Estimated by a model fitted to DFT

ML-r2SCAN+rVV10 gives P-6m2 MoC(11-20) on P-6m2 GaSe(0001) (remark: this method failed a lab check: work of separation) a work of separation of 0.72 J/m². ML-r2SCAN+rVV10 gives antifluorite Rh2P (110)/bcc Li (110) a work of separation of 2.6 J/m². ML-r2SCAN+rVV10 predicts that cubic Co2MnSi (110)/cubic HfC (100) has a work of separation of 2.53 J/m². ML-r2SCAN+rVV10 predicts that Fd-3m LaRu2(111) on Fm-3m LaSb(100) has a work of separation of 1.5 J/m². ML-r2SCAN+rVV10 predicts that cubic Nb3Al2C (100)/HfO2 (001) (Pbca) (remark: this method failed a lab check: work of separation) has a work of separation of 2.31 J/m². ML-r2SCAN+rVV10 predicts that hexagonal Mg (10-10)/cubic Rb2TeCl6 (100) (remark: this method failed a lab check: work of separation) has a work of separation of 0.3 J/m². ML-r2SCAN+rVV10 predicts that CrB-type TaB (001)/cubic LaCd (110) has a work of separation of 2.72 J/m². ML-r2SCAN+rVV10 gives tetragonal Hf3Si2 (100)/cubic RbBr (110) (remark: this method failed a lab check: work of separation) a work of separation of 0.91 J/m². ML-r2SCAN+rVV10 predicts that C2/m Ta2Te3(20-1) on Fd-3m LaRh2(111) has a work of separation of 1.49 J/m². ML-r2SCAN+rVV10 predicts that trigonal MgAl2C2 (10-11)/rhombohedral RbTbSe2 (10-11) has a work of separation of 0.56 J/m². ML-r2SCAN+rVV10 gives cubic AuZn (100)/orthorhombic Cu2GeTe3 (010) a work of separation of 1.18 J/m². ML-r2SCAN+rVV10 gives orthorhombic CrB (010)/tetragonal BaTiO3 (110) (remark: this method failed a lab check: work of separation) a work of separation of 1.74 J/m².